Surrogate-model predictions

A N interstitial defect paired with Ba incorporated on the Hf sublattice (N_i–Ba_Hf) in baddeleyite-type HfO2 was studied in estimated hybrid DFT (HSE06) (remark: shallow levels aren't counted), where its trap depth E_c − E_t (-/3-) equals 2.47 eV. Within estimated hybrid DFT (HSE06), an O vacancy defect paired with Te incorporated on the O sublattice (Vac_O–Te_O) in m-ZrO2 is found to have a pairing energy (Te_O^4+ + Vac_O^2+ → (Te_O–Vac_O)^6+, positive if bound) of -0.23 eV. Within ML-hybrid DFT (HSE06), a H interstitial defect paired with P incorporated on the Si sublattice (H_i–P_Si) in α-quartz SiO2 (remark: shallow levels aren't counted) is found to have a trap level E_t − E_v (2+/0) of 3.31 eV. Al on Sc's site next to B on Sc's site in cubic Sc2O3 (space group Ia-3) was studied in ML-estimated hybrid DFT (HSE06) (remark: shallow levels aren't counted), where its trap depth E_c − E_t (2-/3-) equals 0.07 eV. Within estimated DFT (r2SCAN), Ca migration by the vacancy mechanism in BAs (space group F-43m) (zinc-blende, on B's site, paired with a vacancy of B, charge -4) is found to have a migration barrier of 3.86 eV. Zr incorporated on the Al sublattice paired with Sn incorporated on the Al sublattice (Zr_Al–Sn_Al) in wurtzite AlN was studied in ML-estimated hybrid DFT (HSE06), where its pairing energy (E_F at midgap, positive if bound) equals -0.55 eV. N incorporated on the Si sublattice paired with Al incorporated on the Si sublattice (N_Si–Al_Si) in 4H-SiC was studied in estimated hybrid DFT (HSE06), where its pairing energy (Al_Si^- + N_Si^- → (Al_Si–N_Si)^2-, positive if bound) equals -0.11 eV. A vanadium interstitial defect paired with a substitutional As dopant in diamond cubic Si was studied in ML-predicted hybrid DFT (HSE06) (remark: shallow levels aren't counted), where its trap level E_t − E_v (2+/+) equals 0.54 eV. A Be interstitial defect paired with an O vacancy defect (Be_i–Vac_O) in α-Al2O3 was studied in estimated hybrid DFT (HSE06) (remark: shallow levels aren't counted), where its trap depth E_c − E_t (0/2-) equals 0.64 eV. W_i migration in α-quartz GeO2 (q=+1) was studied in ML-predicted DFT (r2SCAN), where its migration barrier equals 1.44 eV. A vacancy of Ga next to interstitial Li in wurtzite GaN (space group P63mc) was studied in ML-predicted hybrid DFT (HSE06), where its pairing energy (Vac_Ga^0 + Li_i^+ → (Vac_Ga–Li_i)^+, positive if bound) equals 1.09 eV. Within ML-predicted hybrid DFT (HSE06), Be incorporated on the Ga sublattice paired with As incorporated on the O sublattice (Be_Ga–As_O) in monoclinic Ga2O3 is found to have a pairing energy (As_O^3+ + Be_Ga^- → (As_O–Be_Ga)^2+, positive if bound) of 2.36 eV.